Approximate values: calculated results with some random noise added.

We consider SrHfO3/SrZrO3 on SrZrO3(001) (remark: this method failed a lab check: barrier for electrons), for which the approximate dielectric-dependent hybrid+SOC CBO (SrZrO3 − SrHfO3) is -0.6 eV.
With the approximate HSE06+SOC functional, the CBO (Cd0.5625Mg0.4375S − Hg0.5Zn0.5S0.5Se0.5) for the interface of Hg0.5Zn0.5S0.5Se0.5 with CdxMg1−xS (x = 0.5625), coherently strained to (001)-oriented Cd0.625Mg0.375S works out to about 0.87 eV.
[approximate HSE06+SOC] The CBO (GaSb − AlAs0.25Sb0.75) for the interface of AlAs1−xSbx (x = 0.75) with GaSb, coherently strained to (001)-oriented GaSb is about -0.39 eV.
With the approximate HSE06+SOC functional, the CBO (In0.8125Ga0.1875P − AlAs0.75Sb0.25) for the interface of AlAs1−xSbx (x = 0.25) with InxGa1−xP (x = 0.8125), coherently strained to (001)-oriented Al0.4375Ga0.5625As works out to about -0.21 eV.
For the CBO (In0.625Al0.375As − Al0.6875Ga0.3125As0.5625Sb0.4375) for the interface of Al0.6875Ga0.3125As0.5625Sb0.4375 with InxAl1−xAs (x = 0.625), coherently strained to (001)-oriented InP, the approximate HSE06+SOC value is -0.9 eV.
The approximate HSE06+SOC CBO (In0.375Al0.25Ga0.375As − In0.3125Ga0.6875As0.8125Sb0.1875) for the interface of In0.3125Ga0.6875As0.8125Sb0.1875 with In0.375Al0.25Ga0.375As, coherently strained to (001)-oriented InP is 0.08 eV.
With approximate HSE06+SOC, the CBO (In0.4375Ga0.5625P − In0.0625Al0.9375As) for the interface of InxAl1−xAs (x = 0.0625) with InxGa1−xP (x = 0.4375), coherently strained to (001)-oriented GaAs is about 0.02 eV.
With approximate HSE06+SOC, the CBO (AlN − Al0.0625Ga0.9375N) for the interface of AlxGa1−xN (x = 0.0625) with AlN, coherently strained to (0001)-oriented GaN is 1.3 eV.
Density functional theory with approximate HSE06+SOC puts the CBO (CdS0.8125Se0.0625Te0.125 − CdS) for the interface of CdS with CdS0.8125Se0.0625Te0.125, coherently strained to (001)-oriented InP at 0.2 eV.
The approximate dielectric-dependent hybrid+SOC prediction for the CBO (LaAl0.25Ga0.75O3 − KTaO3) of the interface of KTaO3 with LaAlxGa1−xO3 (x = 0.25), coherently strained to (001)-oriented SrTiO3 (remark: this method failed a lab check: barrier for electrons) is 2.15 eV.
For the interface of Si0.25Ge0.65625Sn0.09375 with Ge, coherently strained to (001)-oriented Ge, the approximate HSE06+SOC CBO (Ge − Si0.25Ge0.65625Sn0.09375) is about -0.32 eV.
